Approximate values from a learned model for possibly hypothetical materials (not calculations)

Calculations on a-Si0.64Al0.31Ca0.05O0.718N0.718 with ML-r2SCAN+rVV10 (remark: a learned potential made the glass) yield a density (d) of 2.9 g cm⁻³. Calculations on amorphous 36.4Ga2O3·45ZnO·18.6Al2O3 with ML-r2SCAN+rVV10 (remark: a learned potential made the glass) yield a density (d) of 4.7 g cm⁻³. Calculations on amorphous Ge95Y5 oxynitride with 54% N with ML-r2SCAN+rVV10 (remark: a learned potential made the glass) yield a density (d) of 4.7 g cm⁻³. Calculations on a-Ge61Se19S20 with ML-r2SCAN+rVV10 (remark: a learned potential made the glass) yield a density (d) of 4.5 g cm⁻³. Calculations on amorphous 41.2In2O3·20.2Al2O3·14Nb2O5·24.6SnO2 with ML-r2SCAN+rVV10 (remark: a learned potential made the glass) yield a density (d) of 5.8 g cm⁻³. With ML-r2SCAN+rVV10, we obtain for amorphous Si87Co13 oxynitride with 20% N (remark: a learned potential made the glass) a density (d) of 2.7 g cm⁻³. With ML-r2SCAN+rVV10, we obtain for a-Ga12Sb18Te44Se26 (remark: a learned potential made the glass) a density (d) of 5.4 g cm⁻³. With ML-r2SCAN+rVV10, we obtain for amorphous 79WO3·21CaO (remark: a learned potential made the glass) a density (d) of 5.3 g cm⁻³. Calculations on a-Ge7Te73Se20 with ML-r2SCAN+rVV10 (remark: a learned potential made the glass) yield a density (d) of 5.4 g cm⁻³. With ML-r2SCAN+rVV10, we obtain for amorphous Cr59Nb20Si11La10 oxide (remark: a learned potential made the glass) a density (d) of 4.2 g cm⁻³. With ML-r2SCAN+rVV10, we obtain for a-As35Te52S13 (remark: a learned potential made the glass) a density (d) of 5.1 g cm⁻³. Calculations on amorphous Ge18Se48Sb34 with ML-r2SCAN+rVV10 (remark: a learned potential made the glass) yield a density (d) of 5.1 g cm⁻³.